# Values estimated by a neural network for known or invented materials

[ML-hybrid DFT (HSE06)] HfCoH4Pd2 (P4/mmm): predicted bandgap energy = 0.00 eV
[ML-r2SCAN+rVV10] bilayer MoAg2S4 (remark: this method failed a lab check): reversible work of separation per unit interface area = 0.247 J m-2
[ML-hybrid DFT (HSE06)] LiFeCr2O8 (P-1): predicted bandgap energy = 3.11 eV
[ML-DFT (PBEsol)] Hf3Co2Ni3 (P-62m): modulus of rigidity = 62 GPa
[ML-r2SCAN+U] Mn5Sn5Te3Se2O30 (C2/c): effective mass of holes = 5.3 mₑ
[ML-hybrid DFT (HSE06)] SbO(AsO4) (P212121): clamped-ion dielectric permittivity ε(∞) = 3.05
[ML-DFT (r2SCAN)] Y7ZrW4N16 (P-1): predicted bandgap energy = 0.00 eV
[ML-DFT (r2SCAN)] amorphous TaBOx (Ta:B = 66:34) (remark: a learned potential made the glass): total dielectric constant (electronic + ionic) = 13.3
[ML-r2SCAN+rVV10 with HSE06 band edges] Ca4Al6O13(100) covered by NbAs(001) (remark: this method failed a lab check): Ec − EF at the interface = 1.03 eV
[ML-DFT (r2SCAN)] LiAl7SO12 (P2/c): static k value = 9.3
[ML-r2SCAN+rVV10] amorphous Mo–As–S (35 at.% Mo, 40 at.% As and 25 at.% S) (remark: a learned potential made the glass): E_form = -0.31 eV/atom
[ML-DFT (r2SCAN)] Zr6AlO (R-3): resistivity ρ at 300 K = 81 μΩ-cm
[ML-r2SCAN+rVV10] Eu6O5F (C2/m): enthalpy of formation = -3.07 eV/atom
[ML-DFT (r2SCAN)] HoPSe4 (P-1), (02-3) facet, from the bulk band edges (remark: 4f levels left out): ionization potential = 6.07 eV
[ML-DFT (r2SCAN)] Ba2MnCoSb6Pt (C2/m): enthalpy of formation = -0.61 eV/atom
[ML-r2SCAN+rVV10] amorphous titanium lithium oxide (Li/(Ti+Li) = 0.14) (remark: a learned potential made the glass): mass density = 3.80 g/cc